ML-r2SCAN with HSE06 band edges gives Mo2C on Ge(110) (remark: this method failed a lab check) an n-type SBH of 0.5 eV. ML-r2SCAN with HSE06 band edges predicts that F-terminated diamond(110) with a Zr₃Cu₄Si₂ overlayer (remark: this method failed a lab check) has an n-type SBH of 0.7 eV. ML-r2SCAN with HSE06 band edges predicts that GaP(001) with a Ni₃Si overlayer (remark: this method failed a lab check) has an n-type SBH of 1.2 eV. ML-r2SCAN with HSE06 band edges gives Si(111) with a PtIn₂ overlayer (remark: this method failed a lab check) an n-type SBH of 0.7 eV. ML-r2SCAN with HSE06 band edges gives Ga₂AsSb(110) with a TiCr₂ overlayer (remark: this method failed a lab check) an n-type SBH of 0.1 eV. ML-r2SCAN with HSE06 band edges predicts that ScIn3 on Si(001) (remark: this method failed a lab check) has an n-type SBH of 0.1 eV. ML-r2SCAN with HSE06 band edges predicts that 4H-SiC(0001) with a ReO₃ overlayer (remark: this method failed a lab check) has an n-type SBH of 1.2 eV. ML-r2SCAN with HSE06 band edges predicts that TaSi2 on SiGe(001) (remark: this method failed a lab check) has an n-type SBH of 0.7 eV. ML-r2SCAN with HSE06 band edges gives BAs(001) with a V₂Ga₅ overlayer (remark: this method failed a lab check) an n-type SBH of 1.3 eV. ML-r2SCAN with HSE06 band edges predicts that NiAs2 on InAlAs2(001) (remark: this method failed a lab check) has an n-type SBH of 0.7 eV. ML-r2SCAN with HSE06 band edges predicts that 4H-SiC(0001̄) with a Ta₂Co overlayer (remark: this method failed a lab check) has an n-type SBH of 1.5 eV. ML-r2SCAN with HSE06 band edges predicts that CdZnTe₂(001) with a PdCoO₂ overlayer (remark: this method failed a lab check) has an n-type SBH of 1.0 eV.